Estimates for ideal, clean interfaces

According to ML-predicted r²SCAN+rVV10, Fd-3m YIr2(111) on P6/mmm ScB2(0001) has a work of separation (WoS) of 5.67 J/m².

At the ML-predicted r²SCAN+rVV10 level, a FeAl₆(001) (Cmcm)/CaCrO₄(100) (I4₁/amd) junction (remark: this method failed a lab check: work of separation) shows a work of separation (WoS) of 2.24 J/m².

At the ML-predicted r²SCAN+rVV10 level, the SiC(11−20) (4H structure)–Ca(111) interface (remark: this method failed its lab check) shows an interfacial cleavage energy of 2.47 J/m².

At the ML-predicted r²SCAN+rVV10 level, a PtTe(0001) (R-3m)/KMgF₃(100) (Pm-3m) junction (remark: this method failed a lab check: work of separation) shows a work of separation (WoS) of 0.25 J/m².

At the ML-predicted r²SCAN+rVV10 level, Pm-3n V3Ge(100) on P-3m1 HfTe2(0001) shows a work of separation (WoS) of 1.45 J/m².

At the ML-predicted r²SCAN+rVV10 level, Pmmn RuB2(100) on Pm-3m TbMg(111) shows a work of separation (WoS) of 3.29 J/m².

At the ML-predicted r²SCAN+rVV10 level, Cmce FeSi2(110) on R-3m LaCuO2(01-12) shows a work of separation (WoS) of 2.09 J/m².

According to ML-predicted r²SCAN+rVV10, P63/mmc Tm(0001) on R-3m KNdTe2(0001) (remark: this method failed a lab check: work of separation) has a work of separation (WoS) of 0.38 J/m².

According to ML-predicted r²SCAN+rVV10, P6/mmm ThNi2(10-10) on Cmmm Ta5B6(010) has a work of separation (WoS) of 5.87 J/m².

At the ML-predicted r²SCAN+rVV10 level, a LaSn₃(100) (Pm-3m)/YCu₅(10-10) (P6/mmm) junction shows a work of separation (WoS) of 2.34 J/m².

At the ML-predicted r²SCAN+rVV10 level, Fm-3m NdSe(100) on P63/mmc PdTe(10-10) shows a work of separation (WoS) of 1.23 J/m².

According to ML-predicted r²SCAN+rVV10, P42/mnm NiF2(100) on P-4m2 CdZnTe2(001) [zincblende (100)] has a work of separation (WoS) of 0.33 J/m².